* BeAg2SiSe4 (No. 7), neutral beryllium vacancy defect, Be-rich: ML-r²SCAN formation energy 2.91 eV
* amorphous 70B2O3–30Nb2O5 (mol%): ML-r²SCAN+rVV10 (remark: a learned potential made the glass) Young's modulus 44.8 GPa
* NbW2C3 (P-62m): ML-r²SCAN shear modulus 230 GPa
* Ge2SeS (No. 31), temperature: 300: ML-r²SCAN+rVV10 mean lattice thermal conductivity with one isotope of each element at 300 K by the Boltzmann equation in r2SCAN 4.9 W/(m K)
* Os(0001)–single-layer α-In2Se3 (tetrahedral In down) interface: ML-r²SCAN+rVV10 with HSE06 band edges (remark: this method failed a lab check) electron barrier 0.13 eV
* NiUS2 (No. 62), uranium-on-nickel antisite defect, in the growth that favours it most: ML-r²SCAN+rVV10 with HSE06 band edges (remark: further charges may be stable) formation energy with Fermi level in mid gap 2.57 eV
* MoBaN3 (No. 12): ML-r²SCAN hole mass 2.15 m_e
* TiAl13O7N9 (No. 4): ML-r²SCAN hole mass 13.6 m_e
* RuIr2Ni6Cu2Mn (No. 12): ML-r²SCAN plasma frequency 3.10 eV
* CeHfPa3GaO9 (Cmcm): ML-GGA-PBEsol estimated band gap 0.00 eV
* GaSb/In0.25Al0.75As on InP(110): ML-HSE06 + SOC (remark: this method failed a lab check) electron barrier from the first layer into the second 0.05 eV
* amorphous SiO2/HfO2 interface modified by an oxide layer of 50 at.% Ac and 50 at.% Yb on a cation basis: ML-r²SCAN (remark: a learned potential made the glass; this method failed a lab check; the HfO2 is largely crystalline) threshold shift -0.468 V